| formula | space group | system | method | remark | electron affinity (EA) [eV] |
|---|---|---|---|---|---|
| CrH16C8O2Cl2 | P-1 | (013) surface, from the bulk band edges | ML-r2SCAN+rVV10 | - | 1.89 |
| SrTiN2 (001) | Pmmn, orthorhombic | from the bulk band edges | ML-DFT (r2SCAN) | - | 1.40 |
| Zn5Ge3O11 (100) | P-1, triclinic | from the bulk band edges | ML-hybrid DFT (HSE06) | - | 4.32 |
| Sr2MgIn2As4 (100) | C2/m, monoclinic | from the bulk band edges | ML-r2SCAN+rVV10 | - | 3.85 |
| MnMoF5 | C2/c | (001) surface, from the bulk band edges | ML-hybrid DFT (HSE06) | - | 3.00 |
| ordered Zn0.5Cd0.5O (10-17) | R-3m, rhombohedral | from the bulk band edges | ML-hybrid DFT (HSE06) | - | 4.39 |
| LaYSe3 | Cmcm | (130) surface, from the bulk band edges | ML-r2SCAN+rVV10 | - | 4.55 |
| LaZnPO (10-11) | R-3m, rhombohedral | from the bulk band edges | ML-DFT (r2SCAN) | - | 2.29 |
| Cs2BeF4 (100) | Pnma, orthorhombic | from the bulk band edges | ML-DFT (r2SCAN) | - | -0.67 |
| Zr2O(AsO4)2 (001) | Cmce, orthorhombic | from the bulk band edges | ML-DFT (r2SCAN) | - | 3.43 |
| ZnGeN2 (001) | I-42d, tetragonal | from the bulk band edges | ML-hybrid DFT (HSE06) | - | 3.96 |
| AgGaSeS | I212121 | (011) surface, from the bulk band edges | ML-hybrid DFT (HSE06) | - | 4.35 |
| LiCu2PS4 | I-42m | (001) surface, from the bulk band edges | ML-DFT (r2SCAN) | - | 3.22 |
| Cd2OTe (101) | I-42d, tetragonal | from the bulk band edges | ML-DFT (r2SCAN) | - | 5.31 |
| MgCr2O4 (201) | Pmmn, orthorhombic | from the bulk band edges | ML-hybrid DFT (HSE06) | - | 1.96 |
| Gd4N2Se3 | C2/m | (11-1) surface, from the bulk band edges | ML-DFT (r2SCAN) | - | 3.23 |
| NaClO3 (010) | Pna21, orthorhombic | from the bulk band edges | ML-DFT (r2SCAN) | - | 1.38 |
| TaIrCuGa (331) | F-43m, cubic | from the bulk band edges | ML-DFT (r2SCAN) | - | 3.81 |
| Ba5O2(PO4)2 (110) | P-1, triclinic | from the bulk band edges | ML-hybrid DFT (HSE06) | - | -0.60 |
| PtSi29N40 (1-10) | P1, triclinic | from the bulk band edges | ML-DFT (r2SCAN) | - | 4.75 |
| Ba3Ta4O13 (100) | C2/c, monoclinic | from the bulk band edges | ML-hybrid DFT (HSE06) | - | 1.03 |
| Sm3Zn4Ag4BiTe12 | P3 | (0001) surface, from the bulk band edges | ML-r2SCAN+rVV10 | 4f levels left out | 4.26 |
| Ba3YFeO6 | R-3c | (10-11) surface, from the bulk band edges | ML-hybrid DFT (HSE06) | - | 1.15 |
| HgInAlSe4 (101) | I-4, tetragonal | from the bulk band edges | ML-DFT (r2SCAN) | - | 4.88 |